Estimates, from a fitted model

Columns: ML-estimated forbidden gap [electron volts]; ML-estimated static dielectric constant ε(0)
Zn1.007Te0.945Sb0.0466As0.0025: 2.06, 10.6
DyH2NO5: 4.62, 8.4
Lu2CrFe0.85Ga0.15O6: 1.93, 20.3
Na5TlGe2Se7: 2.17, 12.1
Ba2Sb2O7: 3.83, 14.9
P21/c SrLa2WO6: 1.02, 20.4
Cmc2_1 GaLaBa2O5: 4.91, 20.7
SrP4Pd: 1.21, 14.7
Li2In2Ga2S3Cl8: 3.77, 6.9
BBiO2Se: 2.00, 20.7
Nd1.82La0.18Zr2O7: 4.87, 28.0
Gd2CdO4: 4.08, 15.1
AgIn0.9Sn0.1O2: 2.99, 11.4
C0.97O0.03: 2.66, 5.8
Fm-3m Cs2SnAu0.98F5.02: 3.08, 8.5
Ni1.2Ca0.8Te3O8: 3.46, 11.7
Cr2ZnSrO8: 2.20, 8.7
GaGe4Te8: 0.79, 18.7
Mn3PO5F: 5.59, 10.3
Ge4P4Ru: 1.46, 19.6
Ba2As0.86Bi1.14Se5: 1.12, 38.9
P6_3/mmc TiCdS3: 0.90, 47.2
KDyC2O2.4S3.6: 3.68, 8.2
Sm2AlCoO6: 2.56, 17.3
Hg2Ca2BaTe5: 1.30, 17.8
RbI0.94F0.06: 5.84, 5.00
BaAs2O6: 5.01, 9.5
Ga2K2Sb2S9: 2.39, 11.3
RbS4SiY: 3.65, 9.8
Bi2Hf3Te9: 0.28, 49.7
KGaSn2S6: 2.65, 10.8
In2FeSe0.47S3.53: 1.29, 12.8